Surrogate-model predictions

crystal & theory & remark & work of separation [J/m²] \\
\hline
Pb(111) in contact with OsO$_2$(101) (rutile type) & estimated r2SCAN+rVV10 & this method has passed no lab check, and failed one on pairs that react & 1.1 \\
cubic V$_3$Sb(100)/orthorhombic V$_3$B$_4$(001) junction & estimated r2SCAN+rVV10 & - & 5 \\
cubic K$_2$Se(111)/tetragonal AgGaSe$_2$(101) junction & estimated r2SCAN+rVV10 & - & 0.3 \\
Ce(001) in contact with Y-ended YB$_2$(11$\bar{2}$1) (aluminium diboride type) & estimated r2SCAN+rVV10 & this method has passed no lab check, and failed one on pairs that react & 1.9 \\
Sc(0001) on CaTiO3(100) (orthorhombic perovskite structure) & estimated r2SCAN+rVV10 & this method failed a lab check: a work of adhesion's change between two substrates & 2.7 \\
Pm-3m MgPd(100) on Fm-3m Au(111) & estimated r2SCAN+rVV10 & - & 2.7 \\
C15 LuIr$_2$(100)/scheelite-type CaZnF$_4$(001) junction & estimated r2SCAN+rVV10 & this method failed a lab check: work of separation & 1.6 \\
tetragonal CrO$_2$(110)/orthorhombic Mo$_2$C(010) junction & estimated r2SCAN+rVV10 & - & 3 \\
Na(110) in contact with Mo$_2$N(101) (anti-anatase type) & estimated r2SCAN+rVV10 & this method has passed no lab check, and failed one on pairs that react & 1.5 \\
cubic YPt$_3$(100)/layered antiperovskite Na$_4$OI$_2$(001) junction & estimated r2SCAN+rVV10 & this method failed a lab check: work of separation & 0.8 \\
P6/mmm YSi2(10-11) on I4/m Ga2Te5(100) & estimated r2SCAN+rVV10 & this method failed a lab check: work of separation & 0.6 \\
Pn-3m Ag2O(110) on F-43m ZnSe(110) & estimated r2SCAN+rVV10 & - & 1.1 \\
cubic NdB$_6$(111)/hexagonal Pt$_2$Si$_3$(0001) junction & estimated r2SCAN+rVV10 & - & 2 \\
Fm-3m Au(111) on C2/m NiPS3(001) & estimated r2SCAN+rVV10 & this method failed a lab check: work of separation & 0.5 \\
fcc Cu(100)/orthorhombic SrZrO$_3$(101) junction & estimated r2SCAN+rVV10 & this method failed a lab check: work of separation & 1.4 \\
monoclinic Pd$_5$B$_2$(100)/trigonal SiO$_2$(10$\bar{1}$0) junction & estimated r2SCAN+rVV10 & this method failed a lab check: work of separation & 2.7 \\
monoclinic MoO$_2$(100)/hexagonal NbN(10$\bar{1}$0) junction & estimated r2SCAN+rVV10 & - & 1.7 \\
P42/mnm CrO2(100) on P-3m1 Sb2Te(0001) & estimated r2SCAN+rVV10 & - & 0.9 \\
D0a TaNi$_3$(010)/cubic LaN(100) junction & estimated r2SCAN+rVV10 & this method failed a lab check: work of separation & 2.5 \\
tetragonal CoPt(001)/tetragonal TiSb$_2$(110) junction & estimated r2SCAN+rVV10 & - & 3.6 \\
cubic HfN(100)/L10 NbIr(101) junction & estimated r2SCAN+rVV10 & - & 3.1 \\
bcc Nb(110)/tetragonal Ti$_5$Si$_4$(101) junction & estimated r2SCAN+rVV10 & - & 4.2 \\
tetragonal TiAl$_3$(101)/half-Heusler TaRuSb(110) junction & estimated r2SCAN+rVV10 & this method failed a lab check: work of separation & 3 \\
hexagonal FeSn(10$\bar{1}$0)/monoclinic Nb$_2$Se$_3$(10$\bar{1}$) junction & estimated r2SCAN+rVV10 & - & 0.9 \\
L12 HfIr$_3$(100)/cubic YIr$_2$(100) junction & estimated r2SCAN+rVV10 & - & 5 \\
R-3m Ba3V2O8(0001) on R-3m Ba3P2O8(0001) & estimated r2SCAN+rVV10 & - & 1.3 \\
P-3m1 Sb2Te(0001) on Im-3m Ir3Ge7(110) & estimated r2SCAN+rVV10 & - & 1.2 \\
Fddd TiSi2(111) on Fm-3m CsH(110) & estimated r2SCAN+rVV10 & this method failed a lab check: work of separation & 0.6 \\
orthorhombic Fe$_3$Al$_2$Si$_4$(021)/orthorhombic Rb$_2$PtS$_2$(013) junction & estimated r2SCAN+rVV10 & this method failed a lab check: work of separation & 1.5 \\
bcc Li(110)/hexagonal BaAgP(0001) junction & estimated r2SCAN+rVV10 & this method failed a lab check: work of separation & 0.8 \\
orthorhombic Zn$_2$SnO$_4$(100) [spinel (110)]/half-Heusler TmNiSb(110) junction & estimated r2SCAN+rVV10 & - & 2.4 \\
tetragonal Sn(100)/cubic CoAl(100) junction & estimated r2SCAN+rVV10 & - & 4.1 \\